Estimates, from a fitted model

ML-estimated energy gap [electron volts]
BiSeCl0.97Br0.03, 1.54
Fe0.1Al0.9F3, 5.66
orthorhombic K2ZnGe3Se8 (No. 19), 2.28
As6GeMgTe6, 0.80
K4CdNiSn3I14, 1.56
cubic YbO0.75Se0.25 (No. 225), 0.59
RbPrO2, 4.42
Rb3HgBr4, 3.58